Learned estimates of DFT results for possibly hypothetical materials

ML-r2SCAN+rVV10 run on monolayer TiS3 on As(01-12) finished: unrelaxed W_sep = 0.37 J/m^2
ML-r2SCAN+rVV10 run on monolayer WSi2N4 on Td-MoTe2 finished: unrelaxed W_sep = 0.27 J/m^2
ML-r2SCAN+rVV10 run on single-layer ZrS₃ in contact with TaSe₂ finished: unrelaxed W_sep = 0.28 J/m^2
ML-r2SCAN+rVV10 run on single-layer SnS₂ in contact with Sn (100) finished: unrelaxed W_sep = 0.45 J/m^2
ML-r2SCAN+rVV10 run on single-layer GeS in contact with Al (111) finished: unrelaxed W_sep = 0.58 J/m^2
ML-r2SCAN+rVV10 run on monolayer BiOCl on AuAl2(111) finished: unrelaxed W_sep = 0.35 J/m^2
ML-r2SCAN+rVV10 run on single-layer Bi₂Se₃ in contact with Mo (110) finished: unrelaxed W_sep = 4.78 J/m^2
ML-r2SCAN+rVV10 run on monolayer BiOBr on CuZn(110) finished: unrelaxed W_sep = 0.31 J/m^2
ML-r2SCAN+rVV10 run on single-layer PdSe₂ in contact with TiN (110) finished: unrelaxed W_sep = 2.72 J/m^2
ML-r2SCAN+rVV10 run on monolayer GeSe on PdBi2 finished: unrelaxed W_sep = 0.45 J/m^2
ML-r2SCAN+rVV10 run on single-layer ZrS₃ in contact with Ni (111) finished: unrelaxed W_sep = 2.45 J/m^2
ML-r2SCAN+rVV10 run on single-layer α-In₂Se₃ (octahedral In down) in contact with Re (101̄0) finished: unrelaxed W_sep = 4.57 J/m^2
ML-r2SCAN+rVV10 run on single-layer MoS₂ in contact with NiAl (110) finished: unrelaxed W_sep = 0.82 J/m^2
ML-r2SCAN+rVV10 run on single-layer ZrSe₃ in contact with TiSe₂ finished: unrelaxed W_sep = 0.28 J/m^2
ML-r2SCAN+rVV10 run on monolayer SnS2 on Ti2CCl2 finished: unrelaxed W_sep = 0.23 J/m^2
ML-r2SCAN+rVV10 run on single-layer MoSSe (Se side down) in contact with Td-MoTe₂ finished: unrelaxed W_sep = 0.27 J/m^2